Estimates, from a fitted model

# ML-estimated enthalpy of formation [eV/atom]; ML-estimated Debye temperature [K]
CuO4Se, -0.8, 341
Ba2Cu3O10Pr2Zr, -2.6, 402
tetragonal SbZn2 (P4/nmm, tetragonal), -0.04, 199
FePrS3, -1.5, 301
triclinic CaF6Ru (P-1, triclinic), -2.8, 254
CuGa2Ge, -0.08, 313
O8Os3Ru, -1.1, 470
F2H4MgO2, -2.0, 499
GaCo2Ir, -0.23, 304
Nd9O5Sb5, -2.3, 236
PtSe, -0.32, 192
Br6K3La, -2.1, 146
Mn3N1.911Zn0.039, -0.41, 514
Ca2B5ClO9, -2.9, 566
SnW3, 0.18, 348
pyrochlore Eu2Hf2O7, -3.7, 436
HfSn3, -0.32, 221
F6K2Sr, -2.8, 251
AgCl6Cs2La, -2.2, 158
MgO2, -2.1, 816
RuSc3, -0.41, 303
Cr2Ge3Te6, -0.25, 203
CdGe2, 0.08, 235
BaCo2, 0.14, 169
BrFeO, -1.3, 234
hexagonal AgCY (P-62m, hexagonal), -0.29, 344
Cu4S3Sr, -0.78, 284
Dy2O7Pt2, -2.2, 403
Ge4IrN, -0.17, 360
orthorhombic Rh2Se3 (Pbcn, orthorhombic), -0.46, 314
Cs2SnCl5.89Br0.11, -1.8, 130
TmBr3, -2.2, 139